Predictions of a model fitted to DFT for materials that may not exist (not simulated directly).

According to ML-DFT (r2SCAN), NbCu6Si2Ni4Rh in P222_1 has a sunlight absorbed by an opaque piece of 38.9 %.
At the ML-DFT (r2SCAN) level, LaPt2 in Fd-3m shows a sunlight absorbed by an opaque piece of 40.4 %.
According to ML-DFT (r2SCAN), Sr4Ir2Ca5 intermetallic in P2/m has a sunlight absorbed by an opaque piece of 40.3 %.
According to ML-DFT (r2SCAN), TaMnGaFe2 in P-62m has a sunlight absorbed by an opaque piece of 43.2 %.
According to ML-DFT (r2SCAN), Ti2Se2S in Immm has a sunlight absorbed by an opaque piece of 57.4 %.
At the ML-DFT (r2SCAN) level, the calcium yttrium platinum silicide CaYPt2Si4 in Amm2 shows a sunlight absorbed by an opaque piece of 44.2 %.
According to ML-DFT (r2SCAN), La4RuAu3 intermetallic in P4/mmm has a sunlight absorbed by an opaque piece of 40.2 %.
At the ML-DFT (r2SCAN) level, TmNi10Ge2 in P4/nmm shows a sunlight absorbed by an opaque piece of 36.0 %.
At the ML-DFT (r2SCAN) level, Ca3Be3SiPd12Pt in Cm shows a sunlight absorbed by an opaque piece of 40.5 %.
According to ML-DFT (r2SCAN), BaMg2Ga2 intermetallic in Pmmn has a sunlight absorbed by an opaque piece of 43.4 %.
According to ML-DFT (r2SCAN), Ca3Mo3Ga intermetallic in Cmcm has a sunlight absorbed by an opaque piece of 44.1 %.
According to ML-DFT (r2SCAN), Sr3Fe5Cu26Pt12 in Ibam has a sunlight absorbed by an opaque piece of 35.8 %.
According to ML-DFT (r2SCAN), Au12ZnIn3 intermetallic in Pmm2 has a sunlight absorbed by an opaque piece of 21.3 %.
According to ML-DFT (r2SCAN), WMnCo2 intermetallic in P4_2/nmc has a sunlight absorbed by an opaque piece of 43.0 %.
According to ML-DFT (r2SCAN), Al3Ni7Cu2 in R-3m has a sunlight absorbed by an opaque piece of 35.0 %.
According to ML-DFT (r2SCAN), Au5Pt6Rh intermetallic in Immm has a sunlight absorbed by an opaque piece of 27.2 %.
At the ML-DFT (r2SCAN) level, TiZnSn in Pnma shows a sunlight absorbed by an opaque piece of 47.3 %.
According to ML-DFT (r2SCAN), LiMnS2 in P63/mmc has a sunlight absorbed by an opaque piece of 70.2 %.
According to ML-DFT (r2SCAN), Mg4V4SnRuPt8 in C2/c has a sunlight absorbed by an opaque piece of 39.3 %.
At the ML-DFT (r2SCAN) level, Ag4B2Bi in Cmcm shows a sunlight absorbed by an opaque piece of 39.1 %.
At the ML-DFT (r2SCAN) level, Y2Sc2Ta3Si9 in P21/c shows a sunlight absorbed by an opaque piece of 46.7 %.
At the ML-DFT (r2SCAN) level, the lanthanum rhodium phosphide La4Rh8P9 in Cmcm shows a sunlight absorbed by an opaque piece of 50.0 %.
At the ML-DFT (r2SCAN) level, YbMg2MnAs2Pd4 in P6/mmm shows a sunlight absorbed by an opaque piece of 45.7 %.
According to ML-r2SCAN+rVV10, the barium yttrium telluride BaY3Te4 in R-3m has a sunlight absorbed by an opaque piece of 52.3 %.
According to ML-DFT (r2SCAN), Zr3Rh2Cu intermetallic in P-3m1 has a sunlight absorbed by an opaque piece of 38.0 %.
At the ML-DFT (r2SCAN) level, HfInTa2 intermetallic in Cmcm shows a sunlight absorbed by an opaque piece of 42.9 %.
At the ML-DFT (r2SCAN) level, PdSn6Au intermetallic in P4/mmm shows a sunlight absorbed by an opaque piece of 18.7 %.
According to ML-DFT (r2SCAN), HfTi2V intermetallic in P4/mmm has a sunlight absorbed by an opaque piece of 44.9 %.
According to ML-DFT (r2SCAN), AgTeSe2 in I4mm has a sunlight absorbed by an opaque piece of 31.2 %.
According to ML-DFT (r2SCAN), the hafnium lithium nitride Hf6Li2N in Fm-3m has a sunlight absorbed by an opaque piece of 43.5 %.
According to ML-DFT (r2SCAN), the palladium silver germanide Pd5AgGe in P4/mmm has a sunlight absorbed by an opaque piece of 36.6 %.
At the ML-DFT (r2SCAN) level, YSiB in P-6m2 shows a sunlight absorbed by an opaque piece of 45.2 %.